A fitted model's guesses for known or invented materials:

- BaC$_6$F$_8$O$_4$·2H$_2$O [P$\bar{1}$, #2]: ML-r2SCAN+rVV10 and HSE06 high-frequency relative permittivity 2.18
- tetragonal Zr$_2$Si (101) on Ca$_3$BN (110) (Pm$\bar{3}$m): ML-r2SCAN+rVV10 with HSE06 band edges (remark: this method failed a lab check) n-type barrier height 0.37 eV
- glassy Si$_{0.52}$Ga$_{0.34}$Al$_{0.14}$O$_{1.76}$: ML-r2SCAN+rVV10 (remark: a learned potential made the glass) energy of formation -2.64 eV per atom
- Tl$_3$Bi$_2$SbSe$_6$ [C2/m, #12], $\mathrm{Vac_{Se}}$, at the allowed chemical potentials that minimize its formation energy: ML-r2SCAN+rVV10 with HSE06 band edges (remark: further charges may be stable) formation energy ΔE$_f$ with the Fermi level at the center of the bandgap 1.04 eV
- ordered Hg$_{0.5}$Cd$_{0.5}$S [P$\bar{4}$m2, #115]: ML-r2SCAN and r2SCAN+rVV10 high-frequency relative permittivity 7.42
- Ca3TeO6 [P21/c], Ga on O's site: ML-r2SCAN with HSE06 band edges (remark: further charges may be stable) (0/-1) CTL above the VBM 3.80 eV
- Rb$_2$YNb$_2$O$_7$Cl [P4/mmm, #123]: ML-HSE06 estimated bandgap 3.13 eV
- ordered Zr$_{0.5}$Ti$_{0.5}$O$_2$ (20$\bar{3}$) [P1, #1], from the bulk band edges: ML-HSE06 VBM depth below vacuum 8.22 eV
- aluminum arsenate (011) [C222$_1$, #20], from the bulk band edges: ML-r²SCAN VBM depth below vacuum 9.42 eV
- P63/mmc PdTe(10-10) on Fm-3m DyH2(111): ML-r2SCAN+rVV10 (remark: this method failed a lab check) ideal work of separation (W$_{sep}$) 1.59 J/m²
- RhInLaAlO$_6$ [Pna2$_1$, #33]: ML-r²SCAN shear modulus 82 GPa
- In$_{0.375}$Al$_{0.25}$Ga$_{0.375}$P/Ge (substrate: GaAs(001)): ML-HSE06 + spin-orbit coupling (remark: this method failed a lab check) electron barrier from In$_{0.375}$Al$_{0.25}$Ga$_{0.375}$P into Ge -0.21 eV
- SrZrO3/KTaO3 heterostructure on BiAl0.5Y0.5O3(001): an ML model of a dielectric-dependent hybrid + spin-orbit coupling (remark: this method failed a lab check) hole barrier from SrZrO$_3$ into KTaO$_3$ -0.08 eV
- phosphorus [P6$_3$/mmc, #194], Ge at infinite dilution: ML-r2SCAN+rVV10 heat of solution ΔH$_{sol}$ from the pure element 0.51 eV
- R-3m Sr3P2O8(0001) on Cmce LaOS(201): ML-r2SCAN+rVV10 with HSE06 band edges hole barrier from Sr$_3$P$_2$O$_8$ into LaOS -2.65 eV